Output of a DFT surrogate

crystal & symmetry & case & theory & remark & result \\
\hline
Pt$_{3}$Sn(111) bonded to Pd$_{2}$Si(10−11) (Fe2P structure) & - & - & ML-r2SCAN+rVV10 & this method failed a lab check & interfacial cleavage energy 2.76 J/m2 \\
orthorhombic ZrW$_{2}$Co$_{2}$NiB$_{3}$ & Pnma & - & ML-DFT-r2SCAN & - & K$_{0}$ 299 GPa \\
amorphous Si$_{0.51}$In$_{0.19}$Zr$_{0.19}$B$_{0.11}$O$_{1.85}$ & - & - & ML-r2SCAN with HSE06's shift & a learned potential made the glass; this method failed a lab check & estimated E$_{g}$ (Tauc) 5.23 eV \\
tetragonal WO$_{3}$(001)/orthorhombic Sb$_{2}$Se$_{3}$(100) & - & - & ML-r2SCAN+rVV10 with HSE06 band edges & - & hole barrier from WO$_{3}$ into Sb$_{2}$Se$_{3}$ -2.16 eV \\
amorphous Zn$_{0.49}$In$_{0.42}$Sn$_{0.09}$O$_{x}$ & - & - & ML-DFT-r2SCAN & a learned potential made the glass & static dielectric constant 14.8 \\
Fm-3m Ni(110) on Pm-3m GdGa3(110) & - & - & ML-r2SCAN+rVV10 & this method failed a lab check & work of separation (WoS) 3.83 J/m2 \\
orthorhombic Zr$_{14}$AlIn$_{12}$Fe$_{7}$ & Pccm & (010) slab & ML-DFT-r2SCAN & - & surface energy σ 1.46 J/m2 \\
orthorhombic Y$_{3}$CuS$_{2}$ & Immm & neutral V$_{Y}$, Y-rich & ML-DFT-r2SCAN & - & E$_{form}$ 2.42 eV \\
Rh$_{2}$Sb contact to SiGe(001) & - & - & ML-DFT-r2SCAN & - & γ$_{int}$ -0.45 J/m2 \\
amorphous Si$_{0.61}$La$_{0.29}$Y$_{0.1}$O$_{1.8}$ & - & - & ML-DFT-HSE06 & a learned potential made the glass & estimated electronic gap counting tail states 5.82 eV \\
crystalline Nb$_{3}$TaN$_{4}$ electrode on Al$_{2}$O$_{3}$ & - & - & ML-DFT-r2SCAN & a learned potential made the glass; this method failed a lab check & effective gate work function φ$_{m}$,eff 4.88 eV \\
SrHf$_{x}$Ti$_{1-x}$O$_{3}$ (x = 0.75)/KTaO$_{3}$ heterostructure, (001) orientation, at the in-plane lattice constant of PbZrO$_{3}$ & - & - & an ML model of a dielectric-dependent hybrid+SOC & this method failed a lab check & electron barrier from SrHf$_{0.75}$Ti$_{0.25}$O$_{3}$ into KTaO$_{3}$ -0.95 eV \\
monoclinic ZrSiO$_{4}$ (zirconium orthosilicate) & P2/c & Si$_{i}$, in the growth environment that most promotes this defect & ML-r2SCAN with HSE06 band edges & further charges may be stable & formation energy with the Fermi level at midgap 2.11 eV \\
tetragonal Fr$_{3}$Nb$_{2}$H$_{4}$Cl$_{2}$ & I4/mmm & - & ML-DFT-HSE06 & - & estimated band gap E$_{g}$ 0.00 eV \\
La$_{3}$Ni electrode on HfO$_{2}$, with 7 O/nm² at the interface & - & - & ML-DFT-r2SCAN & a learned potential made the glass; this method failed a lab check & effective gate work function φ$_{m}$,eff 3.34 eV \\
rhombohedral Bi$_{2}$Te$_{2}$Se(0001)/rhombohedral CsGeI$_{3}$(11-20) & - & - & ML-r2SCAN+rVV10 with HSE06 band edges & - & hole barrier from Bi$_{2}$Te$_{2}$Se into CsGeI$_{3}$ -0.13 eV \\